According to ML-r2SCAN meta-GGA, Ni2Co (Pm, monoclinic) has a reflectance (633 nm) of 68.1 %.
At the ML-r2SCAN meta-GGA level, ZrPd14Au (P4/mmm, tetragonal) shows a reflectance (633 nm) of 66.5 %.
At the ML-r2SCAN meta-GGA level, Gd2Ni17 (R-3m, rhombohedral) shows a reflectance (633 nm) of 62.2 %.
According to ML-r2SCAN meta-GGA, V4Pt5Zn (P4/mmm, tetragonal) has a reflectance (633 nm) of 60.8 %.